ML estimates for possibly hypothetical materials (not first-principles results).

stannite-type CuZn<sub>2</sub>InSe<sub>4</sub>, Li<sub>Zn</sub>, growth conditions most conducive to defect formation; ML-r2SCAN with HSE06 band edges (remark: further charges may be stable); defect formation energy at mid-gap: 0.2 eV